Surrogate-model predictions

| Compound | Theory | Remark | Work of separation [J/m²] |
|---|---|---|---|
| Pm-3n Nb3Te(111) on P63/mmc AuSn(0001) | ML-estimated r2SCAN+rVV10 | - | 3.36 |
| rhombohedral Bi(0001) on an orthorhombic BaZnOS(110) substrate | ML-estimated r2SCAN+rVV10 | this method failed a lab check: work of separation | 0.51 |
| cubic NbC(100) on a hexagonal Cd(10-10) substrate | ML-estimated r2SCAN+rVV10 | - | 1.14 |
| Fm-3m Co(111) on Pnma Ru2Si(010) | ML-estimated r2SCAN+rVV10 | - | 4.49 |
| cubic Cu3NbS4(100) on a cubic Cu3TaS4(100) substrate | ML-estimated r2SCAN+rVV10 | - | 1.26 |
| cubic La2Hf2O7(110) on a cubic Cs2PbCl6(110) substrate | ML-estimated r2SCAN+rVV10 | - | 0.65 |
| cubic InAs(110) on an orthorhombic Sr2SnS4(100) substrate | ML-estimated r2SCAN+rVV10 | - | 0.53 |
| hexagonal BN(0001) on a rhombohedral NaErS2(0001) substrate | ML-estimated r2SCAN+rVV10 | - | 0.24 |
| fcc Ac(111) on a rhombohedral CdCN2(01-12) substrate | ML-estimated r2SCAN+rVV10 | this method failed a lab check: work of separation | 1.26 |
| tetragonal Zr3Ge(100) on a hexagonal ZnO(11-20) substrate | ML-estimated r2SCAN+rVV10 | this method failed a lab check: work of separation | 3.2 |
| tetragonal Sr2ZnN2(110) on a tetragonal ZnCN2(110) substrate | ML-estimated r2SCAN+rVV10 | - | 1.3 |
| I4/mcm CoSn2(110) on C2/m In2Ge2O7(010) | ML-estimated r2SCAN+rVV10 | this method failed a lab check: work of separation | 1.42 |
| Pm-3m Ni3Si(100) on P63/mmc Re(10-10) | ML-estimated r2SCAN+rVV10 | - | 5.45 |
| hexagonal PtSb(10-11) on an orthorhombic LaAsTe(101) substrate | ML-estimated r2SCAN+rVV10 | this method failed a lab check: work of separation | 1.38 |
| P63/mcm Zr5Si3(10-10) on Fm-3m Rh2P(110) | ML-estimated r2SCAN+rVV10 | - | 4.04 |
| orthorhombic Ru2Si(001) on a cubic YMg(100) substrate | ML-estimated r2SCAN+rVV10 | - | 3.46 |
| hexagonal ZrB2(11-20) on a hexagonal Ti5Si3(10-10) substrate | ML-estimated r2SCAN+rVV10 | - | 4.17 |
| orthorhombic KNbO3(100) on a tetragonal K2HgO2(001) substrate | ML-estimated r2SCAN+rVV10 | - | 0.39 |
| C15 HfMo2(111) on a hexagonal Ti2GaC(0001) substrate | ML-estimated r2SCAN+rVV10 | - | 5.48 |
| P63/mmc La(0001) on P63/mmc Er(10-11) | ML-estimated r2SCAN+rVV10 | - | 2 |
| Td-WTe2(001) on a monoclinic Ir4Si5(10-1) substrate | ML-estimated r2SCAN+rVV10 | - | 1.06 |
| rhombohedral PtTe(0001) on a rhombohedral RbYS2(11-20) substrate | ML-estimated r2SCAN+rVV10 | this method failed a lab check: work of separation | 0.42 |
| hexagonal BaAg5(11-21) on a CrB-type NiB(110) substrate | ML-estimated r2SCAN+rVV10 | - | 2.17 |
| Re(0001) bonded to CaSnO3(001) | ML-estimated r2SCAN+rVV10 | this method failed a lab check: a work of adhesion's change between two substrates | 2.31 |
| cubic PrB6(111) on a TaN(11-20) (P-6m2) substrate | ML-estimated r2SCAN+rVV10 | - | 3.07 |
| hexagonal YB2(10-11) on a cubic ZnS(110) substrate | ML-estimated r2SCAN+rVV10 | this method failed a lab check: work of separation | 1.52 |
| tetragonal MoSi2(110) on a tetragonal CuMnAs(001) substrate | ML-estimated r2SCAN+rVV10 | - | 3.36 |
| fcc Au(110) on an orthorhombic CaCl2(110) substrate | ML-estimated r2SCAN+rVV10 | this method failed a lab check: work of separation | 0.44 |
| perovskite PrScO3(100) on an orthorhombic Bi2S3(100) substrate | ML-estimated r2SCAN+rVV10 | - | 0.76 |
| I4/mmm BaO2(001) on I-4 Cu2ZnSnS4(100) | ML-estimated r2SCAN+rVV10 | - | 0.33 |
| cubic Cu3Au(100) on an orthorhombic GeAsSe(001) substrate | ML-estimated r2SCAN+rVV10 | this method failed a lab check: work of separation | 1.07 |
| hexagonal Pm(0001) on a cubic ScPdSb(100) substrate | ML-estimated r2SCAN+rVV10 | this method failed a lab check: work of separation | 2.14 |